Source of all values: a machine-learned model estimating the named method's output, not calculations or measurements. Some random noise has been added.

Within the ML-predicted r2SCAN+rVV10 approximation, the interfacial work of separation (both surfaces relaxed, impurity retained by the one that binds it more strongly) for the Ta(110)/HfC(001) (rock salt structure) junction incorporating 11.2 atoms of O per square nanometre (remark: this method has passed no lab check, and failed one on pairs that react) takes the value 1.5 J/m2.
For AgMg(110) in contact with Mg-ended aluminium diboride-type MgB2(0001) across an interface containing F at 0.92 monolayer coverage (remark: not checked against measurements), the relaxed work of adhesion expected from ML-predicted r2SCAN is 0.2 J/m².
The impurity-modified work of separation obtained with ML-predicted r2SCAN+rVV10 for Ni(111) on Ta-ended ε-TaN-type TaN(0001) with 5.7e14 S atoms per square centimetre where the two meet (remark: this method has passed no lab check, and failed one on pairs that react) is about 2.6 J/m².
As for Cu(001) on Ti-ended TiB2(0001) (aluminium diboride structure) with 7.6 atoms/nm² of N between them (remark: not checked against measurements), the work of separation (relaxed separated slabs minus the joined interface, per unit area, with the impurity on its preferred side) with ML-predicted r2SCAN comes out at about 2.3 J/m2.
With the ML-predicted r2SCAN functional, the relaxed work of adhesion for Pt(001) on scheelite-type SrMoO4(112) with N at a dose of 9.3e14 cm^-2 between them (remark: not checked against measurements) works out to 0.08 J/m².
In ML-predicted r2SCAN+rVV10, the relaxed separation work associated with wurtzite-type ZnO(10-10) coated with Pd(111), with 3.0 atoms of S per square nanometre at the boundary (remark: this method failed a lab check: a work of adhesion's change between two substrates) is 0.82 J/m2.
Applied to Au(001)/rock salt-type VC(001) with Mn at an areal density of 13.8 nm^-2 between film and substrate (remark: not checked against measurements), ML-predicted r2SCAN gives the relaxed interfacial work of separation as 2.98 J/m2.
Next is the Fe(110)/TiN(001) (rock salt structure) stack with 2/3 ML of S between the layers (remark: not checked against measurements), where ML-predicted r2SCAN puts the work of separation at about 0.1 J/m².
Here the work of separation after relaxation for Au(111) on C40-type TaSi2(11-21) with O at 1 monolayer coverage where the two meet (remark: not checked against measurements) is given by ML-predicted r2SCAN as 0.4 J/m2.
For the Pt(001)/RuO2(100) (rutile structure) stack with Mg at 2.4 atoms per nm² between the layers (remark: this method has passed no lab check, and failed one on pairs that react), the relaxed separation energy per unit area expected from ML-predicted r2SCAN+rVV10 is 2.2 J/m².
ML-predicted r2SCAN puts the impurity-modified work of separation for the Ag(001)/Ta-ended ε-TaN-type TaN(0001) interface after the addition of C at 0.60 monolayer coverage (remark: not checked against measurements) at 1.9 J/m².
We consider the W(110)/Si-ended FeSi-type CoSi(111) interface with 8.0 atoms/nm² of B (remark: not checked against measurements), for which the ML-predicted r2SCAN relaxed work of separation (cost per unit area of detaching the film, with the impurity on the more favourable face) is 4.1 J/m2.
The predicted relaxed interfacial work of separation for the Cu(111)/Ti-ended Ti2SC(0001) (211 MAX structure) interface with 1.3e15 atoms/cm² of H (remark: not checked against measurements), using ML-predicted r2SCAN, is 1.8 J/m2.
ML-predicted r2SCAN puts the work of separation (relaxed separated slabs minus the joined interface, per unit area, with the impurity on its preferred side) for Au(111) in contact with rhombohedral oxyfluoride-type YOF(0001) across an interface containing B at 4.0 atoms per nm² (remark: not checked against measurements) at 0.1 J/m2.
